* Ag<sub>2</sub>P<sub>3</sub> in C2/m, O substituting for P: ML-r2SCAN with HSE06 band edges (remark: further charges may be stable) transition level above valence band (+1/0) 0.69 eV
* K<sub>2</sub>TlNpO<sub>5</sub> in Immm: ML-r2SCAN mean electron effective mass 10.5 electron masses
* CaS (100) on hexagonal CdSe (0001)A: ML-r2SCAN+rVV10 (remark: this method failed a lab check) work of separation 0.61 J/m²
* Mg<sub>2</sub>GeO<sub>4</sub> in Fd-3m, Ge–Mg antisite pair, charge: 0: ML-r2SCAN energy to exchange two nearby atoms 2.36 eV